Estimated by a model fitted to DFT

compound & theory & remark & ideal work of separation [J m⁻²] \\
\hline
film of Pm$\bar{3}$m NdCd(110) on P4$_{2}$/mnm MoO$_{2}$(100) & ML-estimated r2SCAN+rVV10 & - & 2.37 \\
film of P4/mmm NbIr(100) on P4$_{1}$2$_{1}$2 SiO$_{2}$(001) & ML-estimated r2SCAN+rVV10 & this method failed a lab check: work of separation & 2.6 \\
LaAlO$_{3}$(10$\bar{1}$4) covered by Ag(001) & ML-estimated r2SCAN+rVV10 & this method failed a lab check: a work of adhesion's change between two substrates & 0.81 \\
P4/mmm MnIr(112) on P63/mcm Ti5Si3(10-10) & ML-estimated r2SCAN+rVV10 & - & 4.76 \\
I4/mmm Pa(110) on Pnma LaAsTe(001) & ML-estimated r2SCAN+rVV10 & this method failed a lab check: work of separation & 1.88 \\
quartz-type GeO$_{2}$(0001) covered by Cu$_{3}$Au(111) & ML-estimated r2SCAN+rVV10 & this method failed a lab check: a work of adhesion's change between two substrates & 0.64 \\
film of P4/mmm FePt(001) on Im$\bar{3}$m Nb(110) & ML-estimated r2SCAN+rVV10 & - & 5.51 \\
P6/mmm LaCu2(10-10) on Pm-3m VTc(110) & ML-estimated r2SCAN+rVV10 & - & 3.38 \\
film of Im$\bar{3}$m Li(110) on P3$_{1}$21 GeO$_{2}$(10$\bar{1}$1) & ML-estimated r2SCAN+rVV10 & this method failed a lab check: work of separation & 3.3 \\
film of Pm$\bar{3}$m PdCu$_{3}$(110) on Immm RbO(011) & ML-estimated r2SCAN+rVV10 & this method failed a lab check: work of separation & 0.61 \\
Pnnm RuSb2(010) on I4/mmm Dy2O2Te(101) & ML-estimated r2SCAN+rVV10 & - & 0.6 \\
film of Fddd RuGa$_{2}$(010) on R$\bar{3}$m BaGeF$_{6}$(11$\bar{2}$0) & ML-estimated r2SCAN+rVV10 & - & 0.41 \\